Q: What does ML-r2SCAN give for one boron and one magnesium atom with their lattice sites swapped in yttrium magnesium tin boride YMg7SnB3 (space group #215) (charge: 0)?
A: The energy cost of swapping two nearby atoms is 2.6 eV.

Q: What does ML-r2SCAN+U give for the thallium manganese oxide Tl3MnO4 (space group #173)?
A: The predicted band-gap energy is 1.8 eV.

Q: What does an ML model of a dielectric-dependent hybrid+SOC give for LaScO3/BaTiO3 on SrTiO3(001) (remark: this method failed a lab check)?
A: The Ev(LaScO3) - Ev(BaTiO3) is -0.2 eV.

Task: estimate the ML-r2SCAN result for intermetallic La3Zn2Al4 (space group #5).
Answer: shear modulus 40 GPa

Q: What does ML-r2SCAN+rVV10 with HSE06 band edges give for a BaAgP(11-20) [P63/mmc]/Si(100) [Fd-3m] junction, fit 4?
A: The Ev(BaAgP) - Ev(Si) is 0.2 eV.

Q: What does ML-r2SCAN+rVV10 with HSE06 band edges give for TaIr3(110) [Pm-3m] on Sr2PdO3(001) [Immm] (remark: this method failed a lab check)?
A: The n-SBH is 0.4 eV.

Q: What does ML-HSE06 give for amorphous Te-Sb-Se-As (24 at.% Sb, 21 at.% Se and 19 at.% As, balance Te) (remark: a learned potential made the glass)?
A: The predicted bandgap without tail states is 1.4 eV.

Q: What does ML-r2SCAN give for Al as a dilute alloying solute in Ti (space group #194)?
A: The enthalpy of solution from the pure element is -1.0 eV.

Task: estimate the ML-r2SCAN result for ordered Y3CTe0.5Se1.5 (space group #12).
Answer: formation enthalpy -1.5 eV per atom

Q: What does ML-RPBE give for the (001) surface of zirconium titanium germanide ZrTiGe (space group #129)?
A: The H adsorption energy (RPBE) is -0.4 eV.

Task: estimate the ML-HSE06+SOC result for the junction between Ge and In0.0625Al0.3125Ga0.625As, coherently strained to (110)-oriented GaAs (remark: this method failed a lab check).
Answer: Ec(In0.0625Al0.3125Ga0.625As) - Ec(Ge) 0.2 eV

Q: What does ML-HSE06+SOC give for the junction between Zn0.75Mg0.25S0.4375Se0.5625 and Sn0.125Si0.875, coherently strained to (110)-oriented Ge (remark: this method failed a lab check)?
A: The Ec(Si0.875Sn0.125) - Ec(Zn0.75Mg0.25S0.4375Se0.5625) is -0.3 eV.

Q: What does ML-r2SCAN give for the β-Ga2O3(100)/RhPb interface?
A: The interfacial energy is 1.0 J/m².

Task: estimate the ML-r2SCAN result for amorphous aluminum silicon scandium oxide (Si/(Al+Si+Sc) = 0.37, Sc/(Al+Si+Sc) = 0.21) (remark: a learned potential made the glass).
Answer: ΔEf -3.2 eV per atom

Q: What does ML-r2SCAN+rVV10 give for Sc2Te3(001) [Fddd] grown on MgV2O6(001) [C2/m] (remark: this method failed a lab check)?
A: The work of separation W_sep is 0.6 J/m².

Q: What does ML-r2SCAN give for Ca8Mg2Ir (space group C2/m)?
A: The predicted band-gap energy is 0.0 eV.